Surrogate-model predictions

Calculations on Br_i in the +1 charge state in GeO2 (rutile) with estimated r2SCAN yield a migration barrier of 0.74 eV. Calculations on Sb in interstitial configuration carrying total charge +1 in Al2O3 (C2/m) (θ-phase) with ML-r2SCAN yield a migration barrier of 0.53 eV. Calculations on an As atom occupying a Hf site paired with a S_O substitution in polar orthorhombic HfO2 with surrogate HSE06 yield an energy released by the reaction As_Hf(+1) + S_O(+2) → As_Hf–S_O(+3) of 1.11 eV. With ML-estimated HSE06, we obtain for a complex of Ga substituting for C and a missing C atom in 4H-SiC a binding energy (positive if they attract) (Ga_C(-1) + v_C(+1) → Ga_C–v_C(0)) of 1.82 eV. With ML-HSE06, we obtain for substitutional N on the O site as a nearest neighbour of one Li atom in an interstitial position in bixbyite In2O3 (remark: shallow levels aren't counted) a transition level above valence band (+3/+2) of 1.13 eV. Calculations on Si in place of one As atom beside Sc replacing a Ga atom in zinc-blende GaAs with estimated HSE06 yield a reaction energy gain for Sc_Ga(0) + Si_As(-1) → Sc_Ga–Si_As(-1) of -0.11 eV. Calculations on Mn on Ga's site next to Na on Ga's site in wurtzite GaN (P63mc) with ML-HSE06 yield a charge-conserving binding energy for Mn_Ga(0) + Na_Ga(-1) → Mn_Ga–Na_Ga(-1) of 1.15 eV. Calculations on Re at a site normally held by Zr paired with the V_O defect at nearest-neighbour distance in HfZrO4 (Pc) (an ordered alloy) with ML-HSE06 yield a pair binding energy at total charge -1 of 1.03 eV.